Predictions of a model fitted to DFT

wolframite-type InTaO4(−111) with a CuZn(110) overlayer
functional: ML-r2SCAN+rVV10 with HSE06 band edges
n-type Schottky barrier: 1.96 eV

Rh2P(111) contact on SnF3(100)
functional: ML-r2SCAN+rVV10 with HSE06 band edges
remark: this method failed a lab check
n-type Schottky barrier: 1.29 eV

La35Ga5Si21Ge3 (P63/mcm), (0001) surface
functional: an ML model of the study of adsorption in HSE06+D4 (starting from r2SCAN's structures)
E_ads(H) from HSE06+D4: -0.98 eV

glassy S-Sb-Sr (21 at.% Sb and 15 at.% Sr, balance S)
functional: ML-r2SCAN+rVV10
remark: a learned potential made the glass
gravimetric density: 3.80 g cm⁻³

Ga3NaSi2N6 (No. 157)
functional: ML-r²SCAN
E_f: -0.83 eV atom⁻¹

junction between Zn0.3125Cd0.6875Se and In0.5Al0.5As0.75P0.25, coherently strained to (001)-oriented InP
functional: ML-HSE06+SOC
remark: this method failed a lab check
VBM of Zn0.3125Cd0.6875Se relative to In0.5Al0.5As0.75P0.25: -0.49 eV

AlHf2C (No. 194), Al vacancy hopping, path: the easiest
functional: ML-r2SCAN on a learned potential's paths
migration barrier: 0.84 eV

PdBi2 on a Si(001) substrate, with Be segregated at the interface
functional: ML-r2SCAN with HSE06 band edges
remark: this method failed a lab check
n-type Schottky barrier: 0.61 eV

Li5Ti3In9Se6S14 (Amm2)
functional: ML-r²SCAN
bulk modulus B: 49.5 GPa

CrMoAs2P2 (P-3m1)
functional: ML-HSE
predicted energy band gap: 0.00 eV

NaCl-type ScO
functional: ML-r²SCAN
average linear thermal expansion coefficient at room temperature: 9.7 10⁻⁶/K

Ti4ZnPO6F4 (P2)
functional: ML-r2SCAN+U
average linear thermal expansion coefficient at room temperature: 6.5 10⁻⁶/K

Ga12Ag7Y2 (21-31) (No. 174)
functional: an ML model of the study of adsorption in HSE06+D4 (starting from r2SCAN+rVV10's structures)
E_ads(O) from HSE06+D4: -0.90 eV

Tl2Sn8Se (101) (No. 123)
functional: ML-r²SCAN
E_surf: 0.34 J/m2

YB12H12 (No. 15)
functional: ML-r²SCAN
hole effective mass: 7.1 m_e

MgCdSi2As4 (I-4), Mg on Cd's site, in the growth that favours it most
functional: ML-r2SCAN+rVV10 with HSE06 band edges
remark: further charges may be stable
ΔHf (EF = E_VBM + Eg/2): -0.02 eV

SiNi4O5 (No. 87)
functional: ML-r²SCAN
shear modulus: 97 GPa

Ac2Y3Nb3Mo6Pb5O43 (Cc)
functional: ML-r2SCAN+rVV10
predicted energy band gap: 2.06 eV

P13Si2 (1-11) (No. 2)
functional: ML-r²SCAN
work function φ: 5.08 eV

Ge4H3OsN3O5 (Pna21)
functional: ML-HSE
predicted energy band gap: 3.03 eV

MgBa4Te5 (I-4m2), La on Ba's site
functional: an ML model of the study of a defect (r2SCAN+rVV10, against HSE06's band edges, with one trapped carrier's self-interaction removed)
remark: further charges may be stable
defect formation enthalpy at mid-gap EF under the growth conditions most favourable to the defect: -0.51 eV

HfTe2 (No. 186)
functional: ML-r²SCAN
Drude plasma frequency: 1.16 eV

La2YP3 (No. 6)
functional: ML-HSE
predicted energy band gap: 0.06 eV

BaNiC2O6 (011) (No. 2), from the bulk band edges
functional: ML-HSE
ionization energy: 6.84 eV

InBi5 (No. 123)
functional: ML-r²SCAN
shear modulus: 11.3 GPa

amorphous Ge18Te41S41
functional: ML-r2SCAN with HSE06's shift
remark: a learned potential made the glass; this method failed a lab check
predicted Tauc bandgap Eg: 0.94 eV

amorphous Zn28Al3Te69
functional: ML-r2SCAN+rVV10
remark: a learned potential made the glass
Young's modulus: 25.8 GPa

K5SiO4(OH) (C2/m)
functional: ML-HSE
optical permittivity ε_opt: 2.36

Zr (P63/mmc), dilute Hf solute
functional: ML-r²SCAN
solution energy relative to the elemental solute: 0.12 eV

SrCd(SeO4)2 (R-3)
functional: ML-r²SCAN
hole effective mass: 3.8 m_e

MgCa18Zn8O27 (01-12) (No. 166)
functional: ML-r²SCAN
ionization energy: 4.18 eV

HfAg3Y3Te8 (No. 166)
functional: ML-r²SCAN
electronic contribution to the dielectric constant from r2SCAN: 10.2